Output of a DFT surrogate (not calculations).

Hf4CSe5 (space group C2/m) | ML-r2SCAN meta-GGA | R_min at the reflectivity dip 31 %